Within ML-PBEsol, Nb2Mn21C6 in No. 225 is found to have an elastic shear modulus of 142 GPa.
Ti6AuC4 in No. 63 was studied in ML-r2SCAN, where its resistivity ρ at 300 K equals 39.3 μΩ-cm.
Within ML-r2SCAN, silver niobate in No. 12 (remark: without LO-TO splitting) is found to have a highest Γ-point phonon frequency of 876 cm⁻¹.
Within ML-r²SCAN+rVV10, amorphous Ti91B5Mo4 at 2.430 g/cm³ (remark: a learned potential made the glass) is found to have a tensile modulus of 107 GPa.
Within ML-r2SCAN, In2TeS4 in No. 51 is found to have a static k value of 16.6.
Zr2SiO6 in C2 was studied in ML-r2SCAN, where its bulk modulus B0 equals 126 GPa.
Mg3CdSe4 in No. 121 was studied in ML-r²SCAN+rVV10, without spin-orbit coupling, over all directions, where its effective mass of electrons equals 0.206 m₀.
monoclinic HfS3(001) on a cubic GaN(100) substrate was studied in ML-r²SCAN+rVV10 with HSE06 band edges, where its valence band offset Ev(film) − Ev(substrate) equals 0.40 eV.